Estimates, from a fitted model

For each compound: ML-estimated characteristic Debye temperature [kelvin]; ML-estimated thermal conductivity [W/(m K)]
Ge2PdS4 is 225 3.4
Li0.97Co0.0336Ni0.3864Mn1.61O4 is 518 3.5
BaNi2Sn (Pmmn, #59) is 202 15
CuCr2Te3.91S0.09 is 189 2.8
Sc4Ga20Se is 302 21
BaEu2Sb2 is 182 1.5
Ca0.08Pd0.92Te2 is 210 14
NiPO5 is 469 6.3
ErCoN is 374 4.8
Hf0.1Zr0.9O2 (P42/nmc) is 493 3.8
PtSb0.9Ge0.1S is 244 4.9
GdVSe2O is 274 2.0
NbNi2Hf2 is 251 12
LiLu(WO4)2 (C2/c) is 327 3.0
Sr2CuS0.84W0.16O6 is 368 2.1
Al1.21Te1.8Se0.2 is 203 1.5